Machine-learning estimates for possibly hypothetical materials

With ML-r2SCAN+rVV10, we obtain for Li2MnSiTe4 in I-42m (temperature: 300) a r2SCAN-BTE orientationally averaged lattice thermal conductivity at 300 K in the isotopically pure limit of 4.1 W m-1 K-1.

With ML-r2SCAN, we obtain for Hf2Rh2Cu2InAl in P-4m2 a plasma energy ħω_p of 4.14 eV.

Calculations on Na at an interstitial site in MgTe2 in Pa-3 (defect formation energy minimized over growth conditions) with ML-r2SCAN+rVV10 with HSE06 band edges (remark: further charges may be stable) yield a defect formation energy E^f for a mid-gap Fermi level of 1.23 eV.

Calculations on Mg2O3Sr in P-3m1 with ML-r2SCAN yield a r2SCAN-BTE orientationally averaged lattice thermal conductivity at 300 K in the isotopically pure limit of 5.6 W m-1 K-1.

Calculations on the In0.1875Al0.6875Ga0.125As0.5Sb0.5/GaAsSb (62.5% Sb) interface grown on InAs0.8125Sb0.1875(001) with ML-HSE06 + SOC (remark: this method failed a lab check) yield a conduction band offset ΔEc (positive if lower in In0.1875Al0.6875Ga0.125As0.5Sb0.5) of -0.59 eV.

Calculations on a film of AgAlO2 (10-10) on rhombohedral LaAlO3 (11-20) with ML-r2SCAN+rVV10 with HSE06 band edges yield a valence band offset ΔEv (positive if lower in LaAlO3) of 1.24 eV.

Calculations on a CsO6PaU(010) slab in P21/c (from the bulk band edges) with ML-HSE06 yield an ionization potential of 5.96 eV.

Calculations on Fe38Mo37Zr16W9 amorphous alloy (at.%) with ML-r2SCAN (remark: a learned potential made the glass; the modulus is about 15% above a fully relaxed glass's) yield an elastic modulus (E) of 128 GPa.

With an ML model of an optimally tuned hybrid with spin-orbit coupling, we obtain for Y3Al5O12 in P-31c a predicted electronic band gap of 7.50 eV.

Calculations on GaLa4Pt2 in Pbam with ML-r2SCAN yield a predicted electronic band gap of 0.00 eV.

Calculations on an AsLiO3(11-26) slab in R-3c (from the bulk band edges) with ML-HSE06 yield an ionization potential of 9.28 eV.

Calculations on a neutral Ag vacancy in AgTaOF2Cl2 in C2 (Ag-rich) with ML-r2SCAN+rVV10 yield a formation energy E_f of 1.38 eV.

With an ML model of the study of a defect (r2SCAN+rVV10, against HSE06's band edges), we obtain for an Y dopant on an In site in In2SeSi in I-42d (remark: further charges may be stable) an E_form (mid-gap Fermi level, growth conditions favoring the defect) of 2.22 eV.

With ML-r2SCAN, we obtain for an AlCo3Fe4(301) slab in P4/mbm a work function φ of 4.72 eV.

Calculations on a BaF4Zn(001) slab in I41/a (from the bulk band edges) with ML-HSE06 yield an ionization potential of 9.50 eV.

With ML-r2SCAN, we obtain for Ag2BaSe4Si in I-42m an ε_elec from r2SCAN of 6.61.

With ML-r2SCAN+U+rVV10, we obtain for O8P2Rb3V in P-3m1 an effective hole mass of 4.6 mₑ.

Calculations on a Co2Ge3Ni3(310) slab in I-42m with ML-r2SCAN yield a work function φ of 4.75 eV.

With ML-BEEF-vdW, on RPBE's structures, we obtain for the (0001) surface of Li3TaO4 in P-6 an OOH adsorption energy (BEEF-vdW) of 4.51 eV.

Calculations on CdCs2GeSe4 in I-42m (at 300 kelvin) with ML-r2SCAN+rVV10 yield a monoisotopic lattice thermal conductivity of 1.10 W m-1 K-1.

With ML-r2SCAN, we obtain for As2BaHg2 in I41/amd an electronic dielectric constant of 10.2.

Calculations on the InGaAs (12.5% In)/InAlP (12.5% In) interface grown on GaAs(001) with ML-HSE06 + SOC (remark: this method failed a lab check) yield a valence band offset ΔEv (positive if lower in In0.125Al0.875P) of 0.92 eV.

With ML-DD-RSH-CAM, we obtain for a Rh dopant on a Ge site in Ag2GeHgS2Te2 in C2 (remark: further charges may be stable) a trap level Et − Ev (0/−1) of 0.66 eV.

Calculations on a film of ScAl3 (100) on InAs (110) with ML-r2SCAN+rVV10 with HSE06 band edges (remark: this method failed a lab check) yield an Ec − EF at the interface of -0.41 eV.